Surrogate-model predictions

{"compound": "film of cubic V3Sb (111) on cubic Rh (111)", "method": "estimated r2SCAN+rVV10", "work of separation [J/m²]": 5.29}
{"compound": "film of cubic PbS (111) on trigonal HfSe2 (0001)", "method": "estimated r2SCAN+rVV10", "work of separation [J/m²]": 0.24}
{"compound": "film of orthorhombic CrB (111) on tetragonal ZrAl3 (001)", "method": "estimated r2SCAN+rVV10", "work of separation [J/m²]": 3.64}
{"compound": "film of cubic ThRh3 (100) on tetragonal Hf2Si (001)", "method": "estimated r2SCAN+rVV10", "work of separation [J/m²]": 6.32}
{"compound": "film of orthorhombic BaTiO3 (100) on hexagonal Al5C3N (0001)", "method": "estimated r2SCAN+rVV10", "work of separation [J/m²]": 1.81}
{"compound": "film of orthorhombic CrB (010) on cubic HoS (100)", "method": "estimated r2SCAN+rVV10", "work of separation [J/m²]": 2.51}
{"compound": "Pnnm CaBr2(010) on F-43m AlP(110)", "method": "estimated r2SCAN+rVV10", "work of separation [J/m²]": 0.43}
{"compound": "Pm-3m TbMg(100) on Fd-3m YPt2(111)", "method": "estimated r2SCAN+rVV10", "work of separation [J/m²]": 3.44}
{"compound": "film of cubic ZrN (100) on hexagonal Nb3Se4 (10-10)", "method": "estimated r2SCAN+rVV10", "work of separation [J/m²]": 1.63}
{"compound": "film of tetragonal ZnGa2Te4 (001) on orthorhombic GeS (100)", "method": "estimated r2SCAN+rVV10", "work of separation [J/m²]": 0.41}
{"compound": "film of orthorhombic NiB (010) on hexagonal TiB2 (0001)", "method": "estimated r2SCAN+rVV10", "work of separation [J/m²]": 5.17}
{"compound": "film of orthorhombic Nb5B6 (010) on orthorhombic KAs (001)", "method": "estimated r2SCAN+rVV10", "remark": "this method failed a lab check: work of separation", "work of separation [J/m²]": 2.65}
{"compound": "film of orthorhombic PtO2 (010) on cubic SrTiO3 (110)", "method": "estimated r2SCAN+rVV10", "work of separation [J/m²]": 2.1}
{"compound": "film of hexagonal AgCoO2 (0001) on cubic SrCl2 (110)", "method": "estimated r2SCAN+rVV10", "work of separation [J/m²]": 0.69}
{"compound": "film of hexagonal Sr (10-11) on orthorhombic Sr2Sn (001)", "method": "estimated r2SCAN+rVV10", "remark": "this method failed a lab check: work of separation", "work of separation [J/m²]": 0.74}
{"compound": "film of cubic SnTe (100) on cubic PbSe (100)", "method": "estimated r2SCAN+rVV10", "work of separation [J/m²]": 0.68}
{"compound": "film of trigonal SrMg2Sb2 (10-11) on cubic ScPtSb (100)", "method": "estimated r2SCAN+rVV10", "work of separation [J/m²]": 1.15}
{"compound": "film of cubic TlCl (100) on cubic KH (100)", "method": "estimated r2SCAN+rVV10", "work of separation [J/m²]": 0.3}
{"compound": "P42/mnm NiF2(110) on P3121 Te(10-10)", "method": "estimated r2SCAN+rVV10", "work of separation [J/m²]": 0.28}
{"compound": "film of TiSi2 (021) [Cmcm] on tetragonal TaAs (001)", "method": "estimated r2SCAN+rVV10", "work of separation [J/m²]": 4.13}
{"compound": "film of hexagonal NiSb (0001) on tetragonal AgGaSe2 (110)", "method": "estimated r2SCAN+rVV10", "remark": "this method failed a lab check: work of separation", "work of separation [J/m²]": 1.75}
{"compound": "film of rhombohedral Mo3Te4 (01-12) on TaN (10-10) [P-62m]", "method": "estimated r2SCAN+rVV10", "work of separation [J/m²]": 1.71}
{"compound": "film of tetragonal Pd4Se (100) on cubic ZnGa2O4 (111)", "method": "estimated r2SCAN+rVV10", "remark": "this method failed a lab check: work of separation", "work of separation [J/m²]": 2.56}
{"compound": "film of tetragonal TiAl (101) on cubic Rb2O (111)", "method": "estimated r2SCAN+rVV10", "remark": "this method failed a lab check: work of separation", "work of separation [J/m²]": 0.48}